| Formula | Space group | Method | r²SCAN orientation-averaged coefficient of linear thermal expansion at 300 K [ppm/K] |
|---|---|---|---|
| Cr8InFeSb2O20 | P-1, #2 | ML-r2SCAN, quasi-harmonic to first order | 5 |